Properties predicted by machine learning for materials that may not exist.

With ML-r2SCAN, quasi-harmonic to first order, we obtain for Y4Zn6In15Ga5Ag2 (Pmmm) a mean linear thermal expansion at 300 K by r2SCAN of 19 10⁻⁶/K.
With an ML model of a dielectric-dependent hybrid + SOC, we obtain for the BaSnO3/PbHf0.5Zr0.5O3 heterojunction, pseudomorphic on LaScO3(001) (remark: this method failed a lab check) an electron barrier from the first layer into the second of 1.3 eV.
With ML-r2SCAN and r2SCAN+rVV10, we obtain for MnGa4Se7 (P-3m1) an electronic permittivity of 7.0.
Calculations on Li2CaSc2SnS6 (Cmcm) with ML-DFT-r2SCAN yield a formation energy of -1.8 eV per atom.
Calculations on BAs (001) contacted by Rh2P with ML-r2SCAN with HSE06 band edges (remark: this method failed a lab check) yield an electron barrier of 1.4 eV.
Calculations on Mg3Ta2Co4Ni3O18 (P2/m) with ML-r2SCAN+U yield a predicted band gap of 0.4 eV.
With ML-DFT-r2SCAN, we obtain for the (110) surface of Ca3Nd2Ge3O12 (Ia-3d) (remark: 4f levels left out) an ionization potential of 5.1 eV.
With ML-DFT-r2SCAN, we obtain for K3BrCl2 (Immm) a bulk modulus of 18 GPa.
With ML-r2SCAN+rVV10, we obtain for amorphous Al89Nb11 oxide (remark: a learned potential made the glass) a Young's modulus of 156 GPa.
Calculations on the (10-10) facet of Dy3LiGeS7 (P63) with ML-DFT-r2SCAN yield a surface energy of 0.7 J/m².
Calculations on the KTaO3/AgSbO3 heterojunction, pseudomorphic on LaAl0.5Ga0.5O3(001) with an ML model of a dielectric-dependent hybrid + SOC (remark: this method failed a lab check) yield a hole barrier from the first layer into the second of -0.9 eV.
Calculations on the (11-1) facet of Sr5Ge2W2O15 (P21/c) with ML-DFT-r2SCAN yield a surface energy of 0.9 J/m².